* monoclinic Ca2Ba(BO3)2·4H2O (100) (P2_1/c, #14), from the bulk band edges: ML-HSE06 valence band maximum below the vacuum level 6.55 eV
* trigonal SiO2 (silicon dioxide) (P3_221, #154), Cu in an interstitial position (Cu_i): an ML model of the study of a defect (r2SCAN, against HSE06's band edges) (remark: further charges may be stable) E_f(defect) at EF = (EV + EC)/2 for the most favorable chemical potentials 2.25 eV
* monolayer WSSe (S side down) on In(101): ML-r2SCAN+rVV10 unrelaxed work of separation W_sep 0.42 J/m^2
* orthorhombic AuCu5Al (011) (Pnma, #62): ML-RPBE energy of hydrogen adsorption with the revised Perdew–Burke–Ernzerhof (RPBE) functional -0.14 eV
* film of Co2Si on Si(001), with segregated Y: ML-r2SCAN with HSE06 band edges (remark: this method failed a lab check) electron barrier height 0.36 eV
* film of CoGa3 on O-terminated diamond(001): ML-r2SCAN with HSE06 band edges (remark: this method failed a lab check) electron barrier height 3.44 eV
* FeAl3Ga4 (P4/mmm), (112) surface: ML-r2SCAN E_surf 0.75 J/m^2
* a-Nb2O5–Ta2O5–WO3 (55.7 mol% Nb2O5, 33 mol% Ta2O5, 11.3 mol% WO3): ML-r2SCAN+rVV10 (remark: a learned potential made the glass) mass density (ρ) 5.26 g cm⁻³
* hexagonal RbCu4Y6 (P-6m2, #187): ML-r2SCAN formation energy -0.06 eV/atom
* Pd(001) on Ni2Si(101) (Co2Si structure): ML-r2SCAN+rVV10 (remark: this method failed a lab check) work of separation 4.02 J/m^2
* triclinic HfSc2V4B2Mo (P1, #1): ML-r2SCAN formation energy -0.26 eV/atom
* RbKAuBi (Pnma): ML-r2SCAN+rVV10 effective mass of holes 1.89 m_0
* monoclinic C34H28CaN2O8P2 (041) (C2, #5): ML-r2SCAN+rVV10 valence band maximum below the vacuum level 5.61 eV
* orthorhombic Ca9Zn6Ir5O30 (P2_12_12_1, #19): ML-r2SCAN effective mass of electrons 8.6 m_0
* hexagonal NbWSe4 (30-31) (P-6m2, #187): ML-r2SCAN+rVV10 WF 5.19 eV
* a-HfO2–Al2O3–SiO2–TiO2 (72.7 mol% HfO2, 13.6 mol% Al2O3, 9.1 mol% SiO2, 4.5 mol% TiO2): ML-r2SCAN (remark: a learned potential made the glass) DC dielectric constant 15.4
* tetragonal IrO2(100)/orthorhombic Al2TiO5(010) stack: ML-r2SCAN+rVV10 (remark: this method failed a lab check) work of separation 1.69 J/m^2
* Ca solute in Ir at 500 K: ML-r2SCAN grain boundary segregation free energy -1.52 eV
* crystalline W3Ru on amorphous ZrO2: ML-r2SCAN (remark: a learned potential made the glass) unrelaxed work of separation 3.07 J/m^2
* Hg2Cr2O8·H2O (C2/c): ML-r2SCAN+rVV10 effective mass of holes 3.23 m_0
* cubic elpasolite Cs2NaTmCl6: ML-r2SCAN (remark: 4f levels left out) estimated Eg 5.97 eV
* SrGa4O7 (C2/c): ML-HSE06 formation energy -2.20 eV/atom
* cubic Si3Al (110) (Pm-3n, #223): ML-r2SCAN E_surf 0.86 J/m^2
* In0.6875Al0.3125As0.6875Sb0.3125/In0.375Al0.1875Ga0.4375As heterojunction (substrate: InP(001)): ML-HSE06+SOC (remark: this method failed a lab check) valence band discontinuity ΔEv (positive if higher in In0.6875Al0.3125As0.6875Sb0.3125) 0.39 eV